Provenance: each value below was estimated by a machine-learned model emulating the named method, and none was calculated or measured. Some random noise has been added.

If ML-r2SCAN is used for Er (hcp) on Si(001) with the C interstitial at the interface (remark: an idealized interface), the resulting segregation energy (energy change on moving the dopant from inside the semiconductor to its most stable interface site) is about -3.2 eV.
According to ML-r2SCAN, the interface segregation energy for the As-on-Si substitution at the plane of contact between PtGe (MnP type) and Si(111) (remark: an idealized interface) equals -0.6 eV.
For N at a site normally held by Si at the boundary between Si(001) and a film of NiGe (remark: an idealized interface), the interface segregation energy (lowest-energy interface site minus semiconductor bulk site) expected from ML-r2SCAN is -2.5 eV.
[ML-r2SCAN] The interfacial dopant segregation energy for the Re/Si(111) heterointerface hosting one As atom in place of a host Si atom (remark: an idealized interface) is -0.5 eV.
ML-r2SCAN predicts the best-site segregation energy for interstitial Fe located at the Si(111)/W (bcc) boundary (remark: an idealized interface) to be -2.9 eV.
Using ML-r2SCAN, we find that the dopant segregation energy for Se substituting for Ge at the interface of Eu on Ge(001) (remark: an idealized interface) is -4.1 eV.
Method: ML-r2SCAN; property: interfacial segregation energy; structure: Zn on the Si sublattice in the interfacial region of Y2In/SiGe(001) (remark: an idealized interface); value: -1.4 eV.
